# Approximate values from a learned model for possibly hypothetical materials

Calculations on CsRbGeBr6 [No. 13] with ML-r²SCAN + spin-orbit coupling yield a valence-band spin-splitting constant of 0.0000 eV Å.
With ML-r²SCAN + spin-orbit coupling, we obtain for Sr2NbN3 [No. 64] a valence-band spin-splitting constant of 0.0000 eV Å.
With ML-r²SCAN + spin-orbit coupling, we obtain for TlHfCl5 [No. 14] a valence-band spin-splitting constant of 0.0000 eV Å.
Calculations on ordered Rb0.5Na0.5Se2 [No. 125] with ML-r²SCAN + spin-orbit coupling yield a valence-band spin-splitting constant of 0.0000 eV Å.
Calculations on GaPO4 [No. 2] with ML-r²SCAN + spin-orbit coupling yield a valence-band spin-splitting constant of 0.0000 eV Å.
With ML-r²SCAN + spin-orbit coupling, we obtain for ScSb3Te3S3 [Cm] a valence-band spin-splitting constant of 0.6950 eV Å.
With ML-r²SCAN + spin-orbit coupling, we obtain for Sr2GaSbO6 [No. 148] a valence-band spin-splitting constant of 0.0000 eV Å.
Calculations on Li5Al3F14 [No. 128] with ML-r²SCAN + spin-orbit coupling yield a valence-band spin-splitting constant of 0.0000 eV Å.
Calculations on NaSr2AcTe4 [No. 10] with ML-r²SCAN + spin-orbit coupling yield a valence-band spin-splitting constant of 0.0000 eV Å.
With ML-r²SCAN + spin-orbit coupling, we obtain for Cs2LiBiF6 [No. 225] a valence-band spin-splitting constant of 0.0000 eV Å.
With ML-r²SCAN + spin-orbit coupling, we obtain for Ca2MgWO6 [No. 87] a valence-band spin-splitting constant of 0.0000 eV Å.
With ML-r²SCAN + spin-orbit coupling, we obtain for C6H8Li2O10S2 [No. 14] a valence-band spin-splitting constant of 0.0000 eV Å.
Calculations on Na3Rb2AlSi2O8 [Cmce] with ML-r²SCAN + spin-orbit coupling yield a valence-band spin-splitting constant of 0.0000 eV Å.
Calculations on Ba3As2S7 [No. 15] with ML-r²SCAN + spin-orbit coupling yield a valence-band spin-splitting constant of 0.0000 eV Å.
Calculations on CaMg4Te5 [No. 12] with ML-r²SCAN + spin-orbit coupling yield a valence-band spin-splitting constant of 0.0000 eV Å.
With ML-r²SCAN + spin-orbit coupling, we obtain for Si15H11FN2O3S [No. 12] a valence-band spin-splitting constant of 0.0000 eV Å.